Estimates for ideal, clean interfaces

[estimated r2SCAN+rVV10] R-3m PtTe(0001) on F-43m GaP(111)A (remark: this method failed a lab check: work of separation): work of separation = 0.67 J/m²
[estimated r2SCAN+rVV10] P6/mmm NdGa2(0001) on Fm-3m TiN(100): work of separation = 1.64 J/m²
[estimated r2SCAN+rVV10] CoAl(110) bonded to CrB-structured NbB(010) (remark: this method has passed no lab check, and failed one on pairs that react): work of separation = 4.23 J/m²
[estimated r2SCAN+rVV10] P63/mmc Tc(0001) on P63/mmc Tb(10-11): work of separation = 3.48 J/m²